Estimates, from a fitted model

# ML-estimated ΔH_f [eV/atom]
CeOs2 (P63/mmc) -0.26
GaAgTe2Pd2Se4 -0.36
ScBr3 -1.99
ClH4Al(SO4)2 -1.59
BaTl -0.51
Si2FeW (P63/mmc, no. 194) -0.30
PdMn2 -0.28
SrLiO2 -2.37